Machine-learning estimates, not calculations

{"compound": "C2/m NbAs2(20-1) on Fm-3m MgS(100)", "method": "ML-predicted r²SCAN+rVV10", "remark": "this method failed a lab check: work of separation", "work of separation W_sep [J m⁻²]": 0.4}
{"compound": "Fm-3m Al(100) on Fm-3m Na2Te(110)", "method": "ML-predicted r²SCAN+rVV10", "remark": "this method failed a lab check: work of separation", "work of separation W_sep [J m⁻²]": 0.5}
{"compound": "P6/mmm MgB2(10-10) on R-3 CaMgC2O6(10-14)", "method": "ML-predicted r²SCAN+rVV10", "remark": "this method failed a lab check: work of separation", "work of separation W_sep [J m⁻²]": 1.1}
{"compound": "FeAl₆ (100)/In (001)", "method": "ML-predicted r²SCAN+rVV10", "work of separation W_sep [J m⁻²]": 1.3}